| Crystal | Space group | Functional | Result |
|---|---|---|---|
| MgTiCu4Sr2 | P4/mmm | ML-r2SCAN meta-GGA | plasmonic quality −ε1/ε2 at 633 nm 0.3 |
| hafnium cobalt germanide (HfCo$_{2}$Ge$_{2}$) | #139 | ML-r2SCAN meta-GGA | vibrational free energy (1000 K) -365 meV/atom |
| intermetallic ZrTa$_{14}$W | #65 | ML-r2SCAN meta-GGA | interband ε2 (1.25 eV) 11 |
| GaSe (0001) [P6$_{3}$/mmc] with a BeF$_{2}$ (10$\bar{1}$0) overlayer | - | ML-r2SCAN+rVV10 | interface dipole 0.4 eV |